KTePRh<sub>2</sub>O<sub>8</sub>(102) surface (Amm2), from the bulk band edges | ML-HSE | VBM depth below vacuum: 6.25 eV
K4HfBe6Al3O9F11 (Pmna), (101) surface, from the bulk band edges | ML-HSE | VBM depth below vacuum: 7.48 eV
TiAg<sub>8</sub>Se<sub>6</sub>(010) surface (Pmn2<sub>1</sub>), from the bulk band edges | ML-HSE | VBM depth below vacuum: 6.06 eV
AgAsS<sub>2</sub>(010) surface (Pnma), from the bulk band edges | ML-HSE | VBM depth below vacuum: 5.90 eV
Ni<sub>9</sub>Co<sub>8</sub>Al<sub>4</sub>Ta<sub>6</sub>Mg<sub>3</sub>O<sub>45</sub>(01-11) surface (P-3m1), from the bulk band edges | ML-HSE | VBM depth below vacuum: 7.04 eV
Na3IrH6 (Pnma), (001) surface, from the bulk band edges | ML-HSE | VBM depth below vacuum: 5.43 eV
AlNS2Cl4 (Pnma), (101) surface, from the bulk band edges | ML-HSE | VBM depth below vacuum: 7.66 eV
HfSiO<sub>4</sub>(110) surface (I4<sub>1</sub>/a), from the bulk band edges | ML-HSE | VBM depth below vacuum: 8.90 eV
PtSr<sub>4</sub>Se<sub>6</sub>(11-20) surface (R-3c), from the bulk band edges | ML-HSE | VBM depth below vacuum: 4.32 eV
Sr4SnO6 (P42nm), (110) surface, from the bulk band edges | ML-HSE | VBM depth below vacuum: 4.75 eV
K2CaF4 (Cmce), (110) surface, from the bulk band edges | ML-r²SCAN | VBM depth below vacuum: 7.15 eV
CuY<sub>2</sub>RbS<sub>4</sub>(130) surface (Cmcm), from the bulk band edges | ML-HSE | VBM depth below vacuum: 4.78 eV
AgSrAs(10-12) surface (P6<sub>3</sub>/mmc), from the bulk band edges | ML-HSE | VBM depth below vacuum: 3.19 eV
La6Cu2AgPO13 (P-42c), (103) surface, from the bulk band edges | ML-r²SCAN | VBM depth below vacuum: 3.93 eV
CaSO4 (Pnma), (001) surface, from the bulk band edges | ML-HSE | VBM depth below vacuum: 8.96 eV
Ba3SrEr8Cu4O20 (I-4), (211) surface, from the bulk band edges | ML-HSE (remark: 4f levels left out) | VBM depth below vacuum: 5.46 eV
CdB<sub>2</sub>C<sub>2</sub>(010) surface (Cmce), from the bulk band edges | ML-HSE | VBM depth below vacuum: 3.88 eV
Gd3AgSiS7 (P63), (11-20) surface, from the bulk band edges | ML-HSE | VBM depth below vacuum: 5.26 eV
TmLuO<sub>4</sub>(10-1) surface (P2<sub>1</sub>/m), from the bulk band edges | ML-HSE (remark: 4f levels left out) | VBM depth below vacuum: 6.65 eV
MgMnSe<sub>2</sub>O<sub>8</sub>(1110) surface (I-4m2), from the bulk band edges | ML-HSE | VBM depth below vacuum: 8.61 eV
WMg<sub>3</sub>N<sub>4</sub>(010) surface (Pmn2<sub>1</sub>), from the bulk band edges | ML-HSE | VBM depth below vacuum: 5.68 eV
Cd<sub>4</sub>Nb<sub>8</sub>Sr<sub>9</sub>Ba<sub>3</sub>O<sub>36</sub>(001) surface (P-1), from the bulk band edges | ML-r²SCAN | VBM depth below vacuum: 4.82 eV
Sr<sub>4</sub>As<sub>2</sub>O(010) surface (Pbam), from the bulk band edges | ML-r2SCAN+rVV10 | VBM depth below vacuum: 2.48 eV
Co<sub>2</sub>NaKH<sub>8</sub>(001) surface (I4<sub>1</sub>/a), from the bulk band edges | ML-r²SCAN | VBM depth below vacuum: 4.51 eV
BaSr3Ca4Sb4O2 (C2), (100) surface, from the bulk band edges | ML-HSE | VBM depth below vacuum: 2.63 eV
Gd<sub>2</sub>GeO<sub>5</sub>(210) surface (Pnma), from the bulk band edges | ML-HSE | VBM depth below vacuum: 7.25 eV
SbVO<sub>4</sub>(010) surface (P2<sub>1</sub>/m), from the bulk band edges | ML-r2SCAN+rVV10 | VBM depth below vacuum: 7.25 eV
WNbCa<sub>2</sub>N<sub>5</sub>(310) surface (Cmc2<sub>1</sub>), from the bulk band edges | ML-HSE | VBM depth below vacuum: 5.51 eV
SmF<sub>3</sub>(10-10) surface (P-3c1), from the bulk band edges | ML-r²SCAN (remark: 4f levels left out) | VBM depth below vacuum: 8.66 eV
Ac<sub>2</sub>SiO<sub>7</sub>C(001) surface (P-1), from the bulk band edges | ML-HSE | VBM depth below vacuum: 6.82 eV
CaSr<sub>2</sub>Si<sub>2</sub>O<sub>7</sub>(100) surface (P-42<sub>1</sub>m), from the bulk band edges | ML-HSE | VBM depth below vacuum: 7.91 eV
YV3O9 (C2/c), (10-1) surface, from the bulk band edges | ML-HSE | VBM depth below vacuum: 9.72 eV